1. D022 NbGa₃(001)/tetragonal Pr₂O₂Te(103) interface, fit 2: ML-r²SCAN+rVV10 (remark: this method failed a lab check) ideal work of separation (W_sep) 1.3 J/m²
2. orthorhombic CoAsS(120)/cubic SrTiO₃(110) interface: ML-r²SCAN+rVV10 (remark: this method failed a lab check) ideal work of separation (W_sep) 0.8 J/m²
3. tetragonal TiSb₂(101)/cubic Cs₂PbCl₆(111) interface: ML-r²SCAN+rVV10 (remark: this method failed a lab check) ideal work of separation (W_sep) 1.2 J/m²
4. face-centered cubic Ag(111)/cubic YIr₂(110) interface: ML-r²SCAN+rVV10 (remark: this method failed a lab check) ideal work of separation (W_sep) 2.8 J/m²
5. R-3m Ti5Al2C3(0001) on Cmcm CaAg(010): ML-r²SCAN+rVV10 (remark: this method failed a lab check) ideal work of separation (W_sep) 2.2 J/m²
6. cubic CdSe(110)/tetragonal BaSe₃(100) interface: ML-r²SCAN+rVV10 (remark: this method failed a lab check) ideal work of separation (W_sep) 0.6 J/m²
7. cubic GaN(110)/rhombohedral RbNdSe₂(10-14) interface: ML-r²SCAN+rVV10 (remark: this method failed a lab check) ideal work of separation (W_sep) 0.9 J/m²
8. hexagonal Cd(0001)/trigonal SrMg₂As₂(10-11) interface: ML-r²SCAN+rVV10 (remark: this method failed a lab check) ideal work of separation (W_sep) 0.7 J/m²
9. P-3m1 CaMg2As2(10-11) on Fm-3m PbS(100): ML-r²SCAN+rVV10 (remark: this method failed a lab check) ideal work of separation (W_sep) 0.8 J/m²
10. hexagonal NbSi₂(0001)/hexagonal BaAgP(10-10) interface: ML-r²SCAN+rVV10 (remark: this method failed a lab check) ideal work of separation (W_sep) 1.4 J/m²
11. C2/m HgCdO2(100) on Fd-3m Ge(110): ML-r²SCAN+rVV10 (remark: this method failed a lab check) ideal work of separation (W_sep) 1.4 J/m²
12. benitoite-type BaTiSi₃O₉(0001)/cubic Ar(111) interface: ML-r²SCAN+rVV10 (remark: this method failed a lab check) ideal work of separation (W_sep) 0.1 J/m²
13. hexagonal Zr(0001)/orthorhombic Cs₂S₃(010) interface, fit 2: ML-r²SCAN+rVV10 (remark: this method failed a lab check) ideal work of separation (W_sep) 2.2 J/m²
14. Fddd TiSi2(010) on P-3m1 SrMg2N2(0001): ML-r²SCAN+rVV10 (remark: this method failed a lab check) ideal work of separation (W_sep) 1.4 J/m²
15. cubic CaTe(100)/perovskite NdScO₃(001) interface: ML-r²SCAN+rVV10 (remark: this method failed a lab check) ideal work of separation (W_sep) 0.8 J/m²
16. body-centered tetragonal In(101)/cubic AlSb(111)B interface, fit 3: ML-r²SCAN+rVV10 (remark: this method failed a lab check) ideal work of separation (W_sep) 1.0 J/m²
17. cubic TiC(100)/tetragonal Ir₃Si(001) interface, fit 2: ML-r²SCAN+rVV10 (remark: this method failed a lab check) ideal work of separation (W_sep) 3.9 J/m²
18. cubic Fe(100)/hexagonal Ti₂AlC(0001) interface: ML-r²SCAN+rVV10 (remark: this method failed a lab check) ideal work of separation (W_sep) 4.0 J/m²
19. Pm-3m ZrRu(110) on P-6c2 BaTiSi3O9(11-20): ML-r²SCAN+rVV10 (remark: this method failed a lab check) ideal work of separation (W_sep) 2.1 J/m²
20. cubic Ge(110)/orthorhombic BaCu₂Se₂(100) interface: ML-r²SCAN+rVV10 (remark: this method failed a lab check) ideal work of separation (W_sep) 1.4 J/m²
21. cubic Mo₃Ga(110)/tetragonal W₅Si₃(110) interface: ML-r²SCAN+rVV10 (remark: this method failed a lab check) ideal work of separation (W_sep) 5.6 J/m²
22. cubic TaC(100)/orthorhombic Ag₂BaSnS₄(001) interface: ML-r²SCAN+rVV10 (remark: this method failed a lab check) ideal work of separation (W_sep) 0.8 J/m²
23. CsCl-type NdZn(111)/tetragonal CuMnAs(110) interface: ML-r²SCAN+rVV10 (remark: this method failed a lab check) ideal work of separation (W_sep) 2.4 J/m²
24. tetragonal TiAlN₂(001) [rock salt (100)]/rhombohedral Bi₂Te₂Se(0001) interface: ML-r²SCAN+rVV10 (remark: this method failed a lab check) ideal work of separation (W_sep) 0.9 J/m²